The following values are all machine-learning estimates of the named functional's results, rather than calculations or measurements. Some random noise has been added.

Modelling a dopant-vacancy complex of composition Al4V in diamond-cubic germanium (Fd-3m, cubic) with a single manganese interstitial attached (remark: all defects neutral) with ML-estimated HSE06 hybrid DFT, one finds that the incremental interstitial binding energy is 2.3 eV.
For reference, the ML-estimated r2SCAN meta-GGA dopant segregation energy (positive if the dopant prefers the semiconductor interior to every interface site) for the lithium interstitial at the boundary between Si(110) and a film of Ni2Ge (Co2Si type) (remark: an idealized interface) is about -0.9 eV.
Applied to the Ag(001)-on-Ti-terminated Ti2SC(0001) interface carrying hydrogen at a coverage of 0.70 ML (remark: not checked against measurements), ML-estimated r2SCAN meta-GGA gives the relaxed work of adhesion as 1.75 J/m^2.
Note that the ML-estimated HSE06 hybrid DFT interstitial trapping energy (energy before capture minus energy after, neutral charge states throughout) for the defect in Si-I made by adding the chlorine interstitial to a vacancy decorated with two Zn on adjacent substitutional sites is 4.8 eV.
System: the Al-Al pair (Al_i–Al_i) in diamond cubic Si; functional: ML-estimated HSE06 hybrid DFT; complex binding energy (neutral defects, positive = bound): 1.1 eV.
ML-estimated HSE06 hybrid DFT predicts the E_b (neutral defects, positive means attraction) for beryllium on a lattice site paired with a nickel interstitial defect in diamond cubic elemental silicon (#227) to be 1.6 eV.
For an interstitial niobium atom trapped by a dopant-vacancy complex of composition S2V in diamond cubic Si (Fd-3m), we find the ML-estimated HSE06 hybrid DFT interstitial detachment energy (cost of moving the added interstitial far from the cluster, all species neutral) to be 1.9 eV.
With ML-estimated r2SCAN meta-GGA, the work of separation for Mg(0001) bonded to Mo2C(111) with oxygen at a dose of 8.2e14 cm^-2 in between (remark: not checked against measurements) is about 1.67 J/m^2.
